Machine-learning estimates, not calculations

1. Fm-3m CoSi2(110) on P42/mnm SnO2(110): ML-r²SCAN+rVV10 (remark: this method failed a lab check: work of separation) work of separation 2.1 J/m²
2. tetragonal TiAl (101)/trigonal BaMg2Sb2 (0001): ML-r²SCAN+rVV10 (remark: this method failed a lab check: work of separation) work of separation 1.41 J/m²
3. cubic PrMg2 (100)/tetragonal AlInAs2 (100) [zincblende (110)]: ML-r²SCAN+rVV10 (remark: this method failed a lab check: work of separation) work of separation 2.1 J/m²
4. orthorhombic CuSe2 (101)/cubic TmTl (110): ML-r²SCAN+rVV10 work of separation 2.21 J/m²
5. Pmmn Cu3Sn(001) on Pm-3m BaMoO3(110): ML-r²SCAN+rVV10 work of separation 0.76 J/m²
6. cubic ScPd3 (100)/rhombohedral La4Ti3O12 (10-14): ML-r²SCAN+rVV10 (remark: this method failed a lab check: work of separation) work of separation 1.64 J/m²
7. cubic Ca (110)/tetragonal Co2B (110): ML-r²SCAN+rVV10 work of separation 3.35 J/m²
8. trigonal Te (10-10)/orthorhombic Rh2S3 (100): ML-r²SCAN+rVV10 work of separation 0.89 J/m²